Estimated by a model fitted to DFT

compound & method & remark & work of separation W$_{sep}$ [J m-2] \\
\hline
rhombohedral SrCN$_2$(11-20) on an orthorhombic Si$_2$N$_2$O(100) substrate & ML-predicted r²SCAN+rVV10 & - & 1.93 \\
trigonal Ti$_2$O(01-11) on a cubic GaAs(100) substrate & ML-predicted r²SCAN+rVV10 & this method failed a lab check: work of separation & 2.19 \\
Pm-3m CsHgF3(100) on Fm-3m TbN(100) & ML-predicted r²SCAN+rVV10 & - & 2.46 \\
P63/mcm Zr5Ge3(0001) on R-3m KNdS2(0001) & ML-predicted r²SCAN+rVV10 & this method failed a lab check: work of separation & 0.77 \\
hexagonal TaS$_2$(0001) on a cubic PbSe(110) substrate & ML-predicted r²SCAN+rVV10 & this method failed a lab check: work of separation & 0.49 \\
CoAl(110) on NbB(111) (CrB structure) & ML-predicted r²SCAN+rVV10 & this method has passed no lab check, and failed one on pairs that react & 4.09 \\
hexagonal WC(10-10) on a cubic Li$_3$Sb(100) substrate & ML-predicted r²SCAN+rVV10 & this method failed a lab check: work of separation & 1.27 \\
tetragonal InGaP$_2$(100) [zincblende (110)] on an antifluorite K$_2$Te(111) substrate & ML-predicted r²SCAN+rVV10 & - & 0.24 \\
Fd-3m TiW(100) [bcc (100)] on I213 Hg3S2Cl2(100) & ML-predicted r²SCAN+rVV10 & this method failed a lab check: work of separation & 3.69 \\
I4/mcm Nb5Ge3(110) on Fm-3m YH2(110) & ML-predicted r²SCAN+rVV10 & - & 2.26 \\
sodalite-type Ca$_4$Al$_6$O$_{13}$(100) on a δ-ZnCl$_2$(010) substrate & ML-predicted r²SCAN+rVV10 & - & 0.78 \\
P21/c MoO2(10-1) on Fm-3m Al(100) & ML-predicted r²SCAN+rVV10 & - & 2.85 \\